Surrogate-model predictions for materials that may not exist

- RhZnCa2 [P42/mnm]: ML-HSE06 hybrid DFT predicted bandgap energy 0.00 eV
- Fr2KAgBi2F12 [P1]: ML-HSE06 hybrid DFT predicted bandgap energy 1.97 eV
- Nd4AlSi3S13 [Pnnm]: ML-DD-r²SCANH with spin-orbit coupling (remark: 4f levels left out) predicted bandgap energy 1.76 eV
- Ag2HgGeTe3S [Cm]: ML-evGW0 predicted bandgap energy 0.63 eV
- Y7Hf8Sc16BiS48 [R3]: ML-HSE06 hybrid DFT predicted bandgap energy 0.40 eV
- Ba2Ga2Ge5TeSe9 [C2/m]: ML-HSE06 hybrid DFT predicted bandgap energy 1.57 eV
- MnNd2Te4 [I-42d]: ML-HSE06 hybrid DFT (remark: 4f levels left out) predicted bandgap energy 1.53 eV
- As3F14 [P21/c]: ML-HSE06 hybrid DFT predicted bandgap energy 6.62 eV
- MgZrN2 [P3m1]: ML-evGW0 predicted bandgap energy 3.54 eV
- Ca4YbNbP2O11 [Amm2]: ML-HSE06 hybrid DFT predicted bandgap energy 1.49 eV
- Cs6K3InSb4 [P63/mmc]: ML-HSE06 hybrid DFT predicted bandgap energy 1.23 eV
- Sr5Sb2O2 [P63]: ML-HSE06 hybrid DFT predicted bandgap energy 1.93 eV
- Ba6Al2Si3Au4 [Fdd2]: ML-HSE06 hybrid DFT predicted bandgap energy 0.00 eV
- Ac3LaSbIO4 [P2]: ML-HSE06 hybrid DFT predicted bandgap energy 1.79 eV
- Ra2LuTaO6 [Fm-3m]: ML-HSE06 hybrid DFT predicted bandgap energy 5.05 eV
- RbTiF4 [P4/nmm]: ML-HSE06 hybrid DFT predicted bandgap energy 3.53 eV
- LaCoPdSn2 [I-4m2]: ML-HSE06 hybrid DFT predicted bandgap energy 0.00 eV
- Sr3V4Si3P2O24 [C2/m]: ML-HSE06 hybrid DFT predicted bandgap energy 3.92 eV
- potassium lanthanum tetraphosphate (KLaP4O12) [P21212]: ML-HSEsol predicted bandgap energy 7.59 eV
- P10H6AgNO2 [C2/c]: ML-HSE06 hybrid DFT predicted bandgap energy 2.56 eV
- C7H10HgN [Pca21]: ML-HSE06 hybrid DFT predicted bandgap energy 4.15 eV
- SiNi2GeBr2Cl2 [C2]: ML-GW (G₀W₀@r²SCAN) predicted bandgap energy 1.52 eV
- Cu2Ta3Sb(PO4)6 [R3]: ML-HSE06 hybrid DFT predicted bandgap energy 2.19 eV
- indium(III) iodate (In(IO3)3) [P21/c]: ML-HSE06 hybrid DFT predicted bandgap energy 4.79 eV